Values estimated by a neural network for materials that may not exist (not simulated directly).

ML-DFT-r2SCAN run on hexagonal titanium in P6_3/mmc, hexagonal, dilute Ir solute finished: dissolution energy from the elemental solute = -1.36 eV
ML-r2SCAN+rVV10 run on interface between Sb(0001) and Ti2N(101) (remark: this method failed a lab check) finished: work of separation (WoS) = 1.94 J/m2